Estimated by a model fitted to DFT

Formula & Method & Remark & Result \\
\hline
Fd-3m LaMg2(100)/P63/mmc Dy(0001) interface & estimated r2SCAN+rVV10 & - & work of interfacial separation 2.01 J/m^2 \\
P21212 Pd7Se4(110)/P6/mmm LaCu2(10-11) interface & estimated r2SCAN+rVV10 & - & work of interfacial separation 2.62 J/m^2 \\
Fm-3m Cu(111)/P-62m Pd2Ge(10-10) interface & estimated r2SCAN+rVV10 & - & work of interfacial separation 2.92 J/m^2 \\
P42/mnm Ti2N(210)/Fm-3m HfO2(111) interface & estimated r2SCAN+rVV10 & this method failed a lab check: work of separation & work of interfacial separation 2.12 J/m^2 \\
Im-3m Cr(100)/Im-3m Nb(100) interface & estimated r2SCAN+rVV10 & - & work of interfacial separation 3.44 J/m^2 \\
film of Sn(100) on TiAl-terminated Ti3AlC(111) & estimated r2SCAN+rVV10 & this method has passed no lab check, and failed one on pairs that react & work of separation (WoS) 2.71 J/m^2 \\
Cmcm ZrGe2(001)/P-3m1 BaMg2Bi2(10-11) interface & estimated r2SCAN+rVV10 & this method failed a lab check: work of separation & work of interfacial separation 0.96 J/m^2 \\
I41md NbP(001)/Im-3m Mo(100) interface & estimated r2SCAN+rVV10 & - & work of interfacial separation 4.39 J/m^2 \\